C6H10S2 [P21/c], S_H–H_S double antisite, charge: 0 by ML-r²SCAN+rVV10 -> formation energy of a close antisite pair 1.81 eV
Ta2Ti9Pd3Rh6 [Cmcm] by ML-PBEsol -> formation energy -0.61 eV per atom